# Learned estimates of DFT results for real and hypothetical materials

At the ML-r²SCAN level, RbBS2 [C2/m] shows a zero point energy of 55.5 meV/atom.

According to ML-r²SCAN, Sr₂Zn₂S₃ [P4/mmm] has a strongest infrared line's intensity of 819 km/mol.